Machine-learning estimates, not calculations

baddeleyite-type HfO2, As_O-V_O pair by ML-HSE06 (remark: shallow levels aren't counted) => 0/-1 level relative to the VBM 4.5 eV
theta-Al2O3, first-neighbour pair formed by Sc at a site normally held by Al and C occupying one O site by ML-estimated HSE06 (remark: shallow levels aren't counted) => energy of the +2/+1 transition above the valence band top 2.32 eV